Surrogate-model predictions

Task: estimate the ML-HSE result for Si on Zn's site next to interstitial Se in zinc-blende ZnSe (F-43m) (remark: shallow levels aren't counted).
Answer: transition level above valence band (+2/0) 1.69 eV

Q: What does ML-predicted HSE give for a Fe(Ga)-Ga(Zn) pair in ZnGaInO4 (P2/m) (alloy in an ordered configuration) (remark: shallow levels aren't counted)?
A: The transition level above valence band (+1/0) is 2.3 eV.

Q: What does surrogate HSE give for a Lu(Ga)-Zn(Ga) pair in hexagonal GaN?
A: The binding energy (positive if they attract) (between neutral defects) is 0.11 eV.

Task: estimate the ML-estimated HSE result for a Nb(Y)-Te(O) pair in cubic Y2O3.
Answer: binding energy (positive if they attract) (Fermi level at mid-gap) 0.91 eV

Task: estimate the ML-estimated HSE result for a H(i)-Mn(i) pair in ceria (CeO2) (remark: shallow levels aren't counted).
Answer: transition level above valence band (+4/+3) 1.82 eV

Q: What does estimated HSE give for Si on Al's site next to Sn on Al's site in zinc-blende AlAs (F-43m)?
A: The binding energy (positive if they attract) (Fermi level at the valence band's top) is -0.31 eV.

Task: estimate the ML-estimated r²SCAN result for N migration by the interstitial mechanism in SnO2 (P42/mnm) (rutile, charge +5).
Answer: migration barrier 1.06 eV

Task: estimate the ML-r²SCAN result for vacancy-mediated N diffusion on the O sublattice in HfO2 (P2_1/c) (monoclinic, +1 charge state).
Answer: migration barrier 2.27 eV

Task: estimate the estimated r²SCAN result for Sb(i) migration in CaF2 (Fm-3m) (fluorite-type, +1 charge state).
Answer: migration barrier 1.03 eV

Q: What does surrogate r²SCAN give for Hf(i) migration in SiC (F-43m) (3C, +2 charge state)?
A: The migration barrier is 1.78 eV.

Task: estimate the ML-HSE result for a Ba(Ga)-F(i) pair in CuAu-type In0.5Ga0.5As (alloy in an ordered configuration).
Answer: binding energy (positive if they attract) (between neutral defects) 1.13 eV

Q: What does ML-HSE give for a Te(O)-V(O) pair in beta-Ga2O3 (C2/m) (remark: shallow levels aren't counted)?
A: The transition level above valence band (+6/+4) is 0.27 eV.

Task: estimate the ML-estimated HSE result for a Sn(Si)-Li(i) pair in beta-Si3N4.
Answer: binding energy (positive if they attract) (Fermi level at the conduction band's bottom) 0.22 eV

Q: What does ML-estimated HSE give for Ca migration by the interstitial mechanism in YF3 (Pnma) (orthorhombic, charge +2)?
A: The migration barrier is 1.53 eV.

Q: What does estimated HSE give for vacancy-mediated In diffusion on the Zn sublattice in ZnO (P6_3mc) (wurtzite, -1 charge state)?
A: The migration barrier is 1.26 eV.

Task: estimate the ML-estimated HSE result for an Al(Sn)-La(Sn) pair in α-SnO.
Answer: binding energy (positive if they attract) (Al_Sn(-1) + La_Sn(-1) → Al_Sn–La_Sn(-2)) 0.03 eV

Q: What does ML-HSE give for a Ga(O)-W(Zr) pair in m-ZrO2 (remark: shallow levels aren't counted)?
A: The transition level above valence band (+3/+2) is 2.33 eV.

Q: What does estimated r²SCAN give for vacancy-mediated As diffusion on the W sublattice in W (Im-3m) (bcc)?
A: The migration barrier is 2.14 eV.

Task: estimate the ML-r²SCAN result for N(i) migration in YOF (R-3m) (rhombohedral, -1 charge state).
Answer: migration barrier 1.49 eV

Q: What does surrogate HSE give for a Fe(i)-Na(i) pair in c-Si?
A: The binding energy (positive if they attract) (Fe_i(0) + Na_i(+1) → Fe_i–Na_i(+1)) is 0.15 eV.

Q: What does surrogate HSE give for a Se(N)-H(i) pair in BN (F-43m) (remark: shallow levels aren't counted)?
A: The transition level above valence band (+2/0) is 2.85 eV.

Q: What does ML-predicted HSE give for a Mo(In)-S(P) pair in zinc-blende InP?
A: The binding energy (positive if they attract) (Mo_In(-1) + S_P(+1) → Mo_In–S_P(0)) is 0.74 eV.

Task: estimate the estimated r²SCAN result for Fe migration by the vacancy mechanism in TaC (Fm-3m) (rock-salt, on Ta's site, paired with a vacancy of Ta).
Answer: migration barrier 4.52 eV

Task: estimate the surrogate HSE result for a Cu(Zr)-Ta(Zr) pair in ordered Hf0.5Zr0.5O2 (Pc) (alloy in an ordered configuration).
Answer: binding energy (positive if they attract) (Cu_Zr(-2) + Ta_Zr(+1) → Cu_Zr–Ta_Zr(-1)) 0.52 eV